Estimates for ideal, clean interfaces

surrogate r2SCAN+rVV10 run on Ru₂Si (001)/NiGe (101) finished: ideal work of separation = 3.45 J/m^2
surrogate r2SCAN+rVV10 run on NiB (010)/TiB₂ (0001) finished: ideal work of separation = 5.17 J/m^2
surrogate r2SCAN+rVV10 run on NbRu (110)/NbRh₃ (111) finished: ideal work of separation = 5.11 J/m^2
surrogate r2SCAN+rVV10 run on ScB₁₂ (111)/SrMnO₃ (111) (remark: this method failed a lab check: work of separation) finished: ideal work of separation = 3.35 J/m^2